Learned estimates of DFT results for materials that may not exist (not first-principles results)

[ML-HSE] ZrNiSb2Pt in P-6m2: predicted band gap = 0.0 eV
[ML-HSE] KAgBiCl6 in C2/c: predicted band gap = 1.6 eV
[ML-HSE] MnIr2Br11 (manganese iridium bromide) in I4/mcm: predicted band gap = 0.0 eV
[ML-HSE] Sr2Cr2Sb2OF2 in Cm: predicted band gap = 0.1 eV